Machine-learning estimates, not calculations

A defect pair of B at the Si position and La at the Si position in HfSiO4 (hafnium orthosilicate) (space group I4_1/amd) was studied in ML-estimated HSE06, where its binding energy for neutral pair from neutral constituents (positive = bound) equals 1.74 eV. Within ML-predicted HSE06, W on Ga's site next to interstitial Cu in beta-Ga2O3 (space group C2/m) (remark: shallow levels aren't counted) is found to have an ε(3+/4+) − E_v of 1.43 eV. Within ML-estimated r2SCAN, Ag migration by the interstitial mechanism in C (space group Fd-3m) (diamond-cubic, charge 0) is found to have a migration barrier of 1.78 eV. Within ML-r2SCAN, Br_i diffusion in GaP (gallium(III) phosphide) (space group F-43m) (zinc-blende, q=-1) is found to have a migration barrier of 0.89 eV. A defect pair of Li at the Al position and a C interstitial defect in wurtzite aluminium nitride was studied in surrogate HSE06, where its binding energy for (Li_Al–C_i)[2+] from Li_Al[0] + C_i[2+] (positive = bound) equals 3.92 eV. Within ML-HSE06, a defect pair of W at the Al position and an Al-site vacancy in zinc-blende aluminium arsenide is found to have a binding energy for (W_Al–V_Al)[-] from W_Al[+] + V_Al[2-] (positive = bound) of 1.5 eV. C on Si's site next to interstitial Cr in 4H-SiC (space group P63mc) was studied in ML-HSE06 (remark: shallow levels aren't counted), where its ε(+/2+) − E_v equals 1.04 eV. Within surrogate HSE06, a defect pair of C at the O position and In at the Ge position in rutile germanium oxide (space group P4_2/mnm) is found to have a binding energy for (C_O–In_Ge)[3-] from C_O[2-] + In_Ge[-] (positive = bound) of -1 eV.